Estimates, from a fitted model

# ML-estimated highest phonon frequency [cm⁻¹]; ML-estimated volume per atom [Å^3]
Mn2HgAsHO6: 1634 12.49
Cr4Mn3O24V6: 919 12.47
Nb2Pb4O9: 831 16.79
SrHfSi3O9 (P-6c2): 1102 13.51
V4SiS6O2: 697 16.15
Sn0.95In0.05: 142 27.7
Cs2KIn0.98Sr0.02F6: 485 19.78
TiAs2: 311 16.80